{"formula": "Mn2FeWO6", "sg": "R3", "xc": "ML-HSE06", "high-frequency relative permittivity": 5.49}
{"formula": "LiCeOSe", "sg": "P4/nmm", "xc": "ML-r2SCANh", "high-frequency relative permittivity": 4.88}
{"formula": "AgBiP2S6", "sg": "P-1", "xc": "ML-r2SCAN and PBEsol+U", "high-frequency relative permittivity": 8.9}
{"formula": "Hg2GeTe2S2", "sg": "Fmmm", "xc": "ML-r2SCAN", "high-frequency relative permittivity": 9.8}
{"formula": "Ra4Ca3Be2As6", "sg": "P2/c", "xc": "ML-r2SCAN", "high-frequency relative permittivity": 7.94}
{"formula": "SnGeSi2", "sg": "I-42d", "xc": "ML-r2SCAN", "ion-clamped dielectric constant (r²SCAN)": 14.2}
{"formula": "Pr2HfBr9", "sg": "P42/mnm", "xc": "ML-r2SCAN", "ion-clamped dielectric constant (r²SCAN)": 4.28}
{"formula": "Cs2AgIn2GaTe6", "sg": "C2/c", "xc": "ML-r2SCAN", "ion-clamped dielectric constant (r²SCAN)": 6.42}
{"formula": "Ag5Ni2F12", "sg": "C2/m", "xc": "ML-HSE06", "high-frequency relative permittivity": 3.63}
{"formula": "MnSnGeO6", "sg": "P42nm", "xc": "ML-r2SCAN+U and HSE06", "high-frequency relative permittivity": 5.15}
{"formula": "NaTi3V3O14", "sg": "P-1", "xc": "ML-r2SCAN", "high-frequency relative permittivity": 4.72}
{"formula": "Mg2Zn2TeSe2S", "sg": "R3m", "xc": "ML-r2SCAN", "ion-clamped dielectric constant (r²SCAN)": 5.36}
{"formula": "TiSi8N12", "sg": "Pm", "xc": "ML-r2SCAN", "high-frequency relative permittivity": 4.64}
{"formula": "TiCoO3", "sg": "Pnma", "xc": "ML-r2SCAN and HSE06", "high-frequency relative permittivity": 5.90}
{"formula": "In3AlF6", "sg": "R3m", "xc": "ML-HSE06", "high-frequency relative permittivity": 3.95}
{"formula": "SiGe2O6", "sg": "R32", "xc": "ML-r2SCAN", "high-frequency relative permittivity": 2.53}
{"formula": "Ba5B4MoO14", "sg": "P4/mnc", "xc": "ML-r2SCAN", "high-frequency relative permittivity": 3.35}
{"formula": "Ra6YSc2Tl2InSe15", "sg": "Cmc21", "xc": "ML-r2SCAN", "ion-clamped dielectric constant (r²SCAN)": 6.86}
{"formula": "V8Ni16S9O27", "sg": "P21", "xc": "ML-r2SCAN", "ion-clamped dielectric constant (r²SCAN)": 8.1}
{"formula": "Be3Cd3Si4Sn2P12", "sg": "P-1", "xc": "ML-r2SCAN", "ion-clamped dielectric constant (r²SCAN)": 9.9}
{"formula": "PdGe4O4", "sg": "F-43m", "xc": "ML-r2SCAN", "ion-clamped dielectric constant (r²SCAN)": 5.48}
{"formula": "garnet-type Sr3In2Ge3O12", "xc": "ML-r2SCAN", "high-frequency relative permittivity": 3.48}
{"formula": "P2Se2O9", "sg": "Cc", "xc": "ML-r2SCAN", "high-frequency relative permittivity": 4.07}
{"formula": "SrF2", "sg": "Fm-3m", "xc": "ML-PBE0", "high-frequency relative permittivity": 2.08}
{"formula": "Ag2CdSnO2S2", "sg": "Fmm2", "xc": "ML-HSEsol", "high-frequency relative permittivity": 5.56}
{"formula": "Ca3SrRu2O9", "sg": "C2/c", "xc": "ML-r2SCAN and HSE06", "high-frequency relative permittivity": 4.96}
{"formula": "Ag2(NO3)Cl", "sg": "Pnma", "xc": "ML-HSE06", "high-frequency relative permittivity": 3.43}
{"formula": "KLiSn2Te3", "sg": "Pmn21", "xc": "ML-HSE06", "high-frequency relative permittivity": 12.4}
{"formula": "YMoO3", "sg": "Pnma", "xc": "ML-HSE06, on the structure from r2SCAN+U", "high-frequency relative permittivity": 5.17}
{"formula": "Sr3MnO5", "sg": "P-43m", "xc": "ML-r2SCAN", "high-frequency relative permittivity": 3.93}
{"formula": "BaCuFeO3", "sg": "I4/mmm", "xc": "ML-r2SCAN+U+rVV10 and HSE06", "high-frequency relative permittivity": 4.88}
{"formula": "manganese cordierite Mn2Al4Si5O18", "xc": "ML-HSE06", "high-frequency relative permittivity": 2.38}